Estimates, from a fitted model

# ML-estimated band-gap energy [eV]; ML-estimated mean atomic volume [Å³]; ML-estimated shear modulus [GPa]; ML-estimated nanoindentation hardness [GPa]; ML-estimated Debye temperature [kelvins]
Si0.3Re0.7SSe: 1.4 20 33.0 4.2 243
Dy2 Ga1 O12 Ta3: 4.6 11.9 75 7.8 417
Cs0.06Rb2.94TlCl6: 3.2 32 5.9 0.53 134
Se0.12S1.88Ir: 0.9 16.7 61 9 326
TlGdTe3O8: 3.3 16.7 24.6 3.1 240
YAl3Pb2O8: 4.2 14.9 39.9 6.4 358
Na2 O19 Sb4 Se4: 4.1 14.1 27.0 3.5 319
hexagonal In1.78Ga0.22Se3 (space group P61): 2.0 28 15.0 2.0 187
Ca2In3O2: 1.1 20 33.4 3.2 273
Ba0.96Mg0.04Cu2SiSe4: 2.6 24 24.1 3.0 241
Cd3As1.6P0.4: 0.12 25 22.0 1.7 193
Rb1.56Ni0.7Ti7.3O16: 2.6 12.3 61 8 528
Br6 Tl4 Zn1: 3.4 32 7.3 0.43 111
Gd1 Rh1 Se3: 0.64 21 40.5 3.4 246
Lu2Ni2GeO7: 3.5 11.1 79 10 455
Cr1 Gd4 S9 Sb1: 1.5 21 32.8 3.3 274